Task: estimate the ML-DFT-HSE06 result for Li7Mn11O24 (P1).
Answer: predicted band gap 2.31 eV

Q: What does ML-DFT-HSE06 give for Sr$_2$P$_7$Br (No. 11)?
A: The predicted band gap is 2.34 eV.

Q: What does ML-DFT-HSE06 give for Ra$_3$Yb$_2$O$_5$Te (No. 99)?
A: The predicted band gap is 2.44 eV.

Q: What does ML-DFT-HSE06 give for Pu$_2$MgAgBr$_4$Cl$_4$ (No. 14)?
A: The predicted band gap is 0.69 eV.